# Approximate values from a learned model for materials that may not exist

With ML-r2SCAN and r2SCAN+rVV10, we obtain for triclinic Cs<sub>2</sub>AsS<sub>5</sub> [P-1] a sub-bandgap reflectance of 0.11. With ML-HSE06, we obtain for monoclinic Sn<sub>3</sub>H<sub>10</sub>C<sub>3</sub>Br<sub>2</sub>N<sub>4</sub>O<sub>2</sub> [Cc] a sub-bandgap reflectance of 0.09. With ML-r2SCAN+U and HSE06, we obtain for cubic Ca<sub>5</sub>Ti<sub>2</sub>Se<sub>2</sub>O<sub>15</sub> [Pm-3m] a sub-bandgap reflectance of 0.12. With ML-HSE06, we obtain for monoclinic Ca<sub>2</sub>Sn<sub>2</sub>AsP<sub>3</sub> [C2] a sub-bandgap reflectance of 0.23. Calculations on Cr7TiO12 [P-3c1] with ML-r2SCAN+U and HSE06 yield a sub-bandgap reflectance of 0.16. Calculations on Sr3GaRhO6 [C2/c] with ML-HSE06 yield a sub-bandgap reflectance of 0.11. Calculations on ZnGa2SiO6 [Imma] with ML-r2SCAN yield a sub-bandgap reflectance of 0.09. Calculations on monoclinic BaGaTaO<sub>5</sub> [C2/c] with ML-r2SCAN yield a sub-bandgap reflectance of 0.11. With ML-r2SCAN and r2SCAN+rVV10, we obtain for monoclinic K<sub>2</sub>Y<sub>2</sub>Sb<sub>2</sub>RuO<sub>9</sub> [C2] a sub-bandgap reflectance of 0.12. Calculations on monoclinic Ca(ClO<sub>4</sub>)<sub>2</sub> [P2<sub>1</sub>/c] with ML-HSE06 yield a sub-bandgap reflectance of 0.045. With ML-HSE06, we obtain for monoclinic RbZnAsO<sub>4</sub> [P2<sub>1</sub>] a sub-bandgap reflectance of 0.054. With ML-HSE06, we obtain for orthorhombic RbTaO<sub>3</sub> [Pnma] a sub-bandgap reflectance of 0.10. Calculations on orthorhombic Sn(VO<sub>4</sub>)F [Pnma] with ML-r2SCAN yield a sub-bandgap reflectance of 0.09. With ML-HSE06, we obtain for orthorhombic Y<sub>3</sub>ScO<sub>6</sub> [Cmc2<sub>1</sub>] a sub-bandgap reflectance of 0.10. Calculations on hexagonal CaCo(CO<sub>3</sub>)F<sub>2</sub> [P6<sub>3</sub>] with ML-HSE06 yield a sub-bandgap reflectance of 0.055. Calculations on tetragonal Ba<sub>2</sub>SrFe<sub>3</sub>TePt<sub>2</sub>O<sub>18</sub> [P4<sub>2</sub>nm] with ML-HSE06 yield a sub-bandgap reflectance of 0.15.